{"formula": "La2Re2O7", "sg": "No. 227", "case": "point defect V(O), growth conditions most conducive to defect formation", "xc": "ML-r²SCAN with HSE06 band edges", "remark": "further charges may be stable", "E_form (EF at midgap) [eV]": 2.15}
{"formula": "Pm-3m MgAu(111) on F-43m ZnS(100)", "xc": "ML-r²SCAN+rVV10 with HSE06 band edges", "remark": "this method failed a lab check", "n-SBH [eV]": 1.45}
{"formula": "film of largely disordered AlZr on a-ZrO2, interfacial oxygen 2 nm⁻²", "xc": "ML-r²SCAN", "remark": "a learned potential made the glass; this method failed a lab check", "metal gate effective work function [eV]": 3.62}
{"formula": "Sr2SnO4 (strontium orthostannate)", "sg": "No. 64", "case": "point defect Cs(Sr), growth conditions most conducive to defect formation", "xc": "ML-r²SCAN with HSE06 band edges", "remark": "further charges may be stable", "E_form (EF at midgap) [eV]": 1.02}
{"formula": "InGaP2", "sg": "No. 122", "case": "point defect Zn(In)", "xc": "ML-DD-RSH-CAM", "remark": "further charges may be stable", "(−/0) level relative to the valence band maximum [eV]": 0.02}
{"formula": "P63mc CdS(10-10) on Fm-3m Cu(111)", "xc": "ML-r²SCAN+rVV10", "remark": "this method failed a lab check", "work of separation [J/m^2]": 1.40}
{"formula": "amorphous (Al2O3)0.562(B2O3)0.223(BaO)0.214", "xc": "ML-r²SCAN+rVV10", "remark": "a learned potential made the glass", "modulus of elasticity [GPa]": 86}
{"formula": "CaCoSi2O6", "sg": "C2/c", "xc": "ML-HSE", "estimated E_gap [eV]": 4.69}
{"formula": "Sr2GaIn3", "sg": "No. 8", "xc": "ML-r²SCAN", "B0 [GPa]": 40.9}
{"formula": "LaAsO4 (lanthanum arsenate)", "sg": "No. 88", "case": "(213) face", "xc": "ML-r²SCAN", "E_surf [J/m^2]": 0.93}
{"formula": "amorphous Sr61Al39 oxide", "xc": "ML-r²SCAN", "remark": "a learned potential made the glass", "low-frequency dielectric constant": 11.6}
{"formula": "amorphous Ti0.9Lu0.1O1.95 on GaN", "xc": "ML-r²SCAN with hybrid band edges", "remark": "a learned potential made the glass; this method failed a lab check", "ΔEc (Ti0.9Lu0.1O1.95 relative to GaN) [eV]": 0.64}
{"formula": "Nb3Te4Se2", "sg": "No. 12", "xc": "ML-r²SCAN+rVV10", "B0 [GPa]": 35.9}
{"formula": "Ca4PaAgB12O25", "sg": "No. 161", "xc": "ML-r²SCAN", "remark": "without LO-TO splitting", "top zone-centre optical mode [1/cm]": 1479}
{"formula": "Ag2BeSnTe3S", "sg": "P-1", "xc": "ML-r²SCAN+rVV10", "modulus of elasticity in shear [GPa]": 16.1}
{"formula": "LiIn5Sn2Te4Se8", "sg": "I-4", "xc": "ML-r²SCAN+rVV10", "CBM effective mass [m₀]": 0.202}